Machine-learning estimates for real and hypothetical materials (not first-principles results).

Crystal, Method, Remark, Ideal work of separation with unrelaxed surfaces [J m⁻²]
crystalline Nb3RuC4/a-HfO2 interface, ML-r2SCAN meta-GGA, a learned potential made the glass, 1.45